Surrogate-model predictions for materials that may not exist (not simulated directly)

Mg3Ti3Al4In2O18 [R-3m] was studied in ML-DFT (r2SCAN), where its static dielectric constant equals 15.8.
Within ML-DFT (r2SCAN), MgCo6Sb3P [P-6m2] is found to have an unscreened plasma frequency of 1.86 eV.
Within ML-r2SCAN+rVV10, amorphous Hf0.64W0.2Ti0.16O2.2 (remark: a learned potential made the glass) is found to have a Young's modulus of 107 GPa.
FrLa2AgS4(100) surface [Cmcm] was studied in ML-r2SCAN+rVV10, where its γ_surf equals 0.75 J/m^2.
GaSnF7 [P2_1] was studied in ML-DFT (r2SCAN), where its static dielectric constant equals 7.1.
SiO2 (10-11) (P3_221) with a NbIr3 (100) (Pm-3m) overlayer, lattice match 2 was studied in ML-r2SCAN+rVV10 (remark: this method failed a lab check), where its work of separation (WoS) equals 2.92 J/m^2.
amorphous Fe0.57Zr0.26Ba0.17 was studied in ML-DFT (r2SCAN) (remark: a learned potential made the glass), where its density ρ equals 6.01 g/cm^3.
Within ML-DFT (r2SCAN), ordered Hg0.5Cd1.5InPS2(210) surface [P1] is found to have a γ_surf of 0.49 J/m^2.